Formula; Symmetry; Theory; Remark; Result
Mo3S4 on InAlP2(001); -; ML-r2SCAN; -; interface energy E_int 0.61 J m⁻²
orthorhombic NaVP2S6; #43; ML-r2SCAN; -; conduction-band effective mass 14.2 m_0
glassy Si8Se4S88 (at.%); -; ML-r2SCAN+rVV10; a learned potential made the glass; energy of formation -0.09 eV per atom
InAlP2 (110)/TaNi3 interface; -; ML-r2SCAN; -; interface energy E_int 0.83 J m⁻²
AlGaAs (31.25% Al)–GaPSb (62.5% Sb) heterointerface on CdSe0.5Te0.5(110); -; ML-HSE06 + spin-orbit coupling; this method failed a lab check; VBO (Al0.3125Ga0.6875As relative to GaP0.375Sb0.625) -0.31 eV
triclinic B3H4WC3N6O4; #2; ML-r2SCAN+rVV10; -; predicted bandgap 1.46 eV
In0.25Al0.4375Ga0.3125As0.5P0.5–ZnCdS (43.75% Zn) heterointerface on Si0.875Sn0.125(001); -; ML-HSE06 + spin-orbit coupling; this method failed a lab check; VBO (In0.25Al0.4375Ga0.3125As0.5P0.5 relative to Zn0.4375Cd0.5625S) 1.08 eV
monoclinic Ti7W2C6Sc2; #12; ML-r2SCAN; -; predicted bandgap 0.00 eV
tetragonal AlTiTaN4; #91; ML-r2SCAN; without LO-TO splitting; top zone-centre optical mode 811 cm^-1
amorphous SiO2/HfO2 with an oxide layer of 75% Nd and 25% Ac; -; ML-r2SCAN; "a learned potential made the glass; this method failed a lab check; the HfO2 is largely crystalline"; change in threshold voltage -0.590 V
glassy (PbO)0.73(SiO2)0.19(TiO2)0.08; -; ML-r2SCAN with HSE06's shift; "a learned potential made the glass; this method failed a lab check"; predicted optical gap E_opt from Tauc extrapolation 3.16 eV
hexagonal YN2 (11-20); #191; ML-r2SCAN+rVV10; -; specific surface energy 1.16 J m⁻²
KBiF6; Ia-3; ML-r2SCAN0; -; ε_s 4.86
LaSc0.75In0.25O3–K0.5Na0.5NbO3 heterointerface on Ba0.5Ca0.5ZrO3(001); -; an ML model of a dielectric-dependent hybrid + spin-orbit coupling; this method failed a lab check; CBO (K0.5Na0.5NbO3 relative to LaSc0.75In0.25O3) -3.26 eV
tetragonal YSb2O4Cl; #90; ML-DD-r2SCANH with spin-orbit coupling; -; predicted bandgap 3.67 eV
monoclinic CaBi4Ti4O15; #14; ML-r2SCAN; -; K_0 93 GPa